{"formula": "La₃ThO₆I", "sg": "#12", "xc": "ML-DFT-HSE06", "ε_inf": 4.2}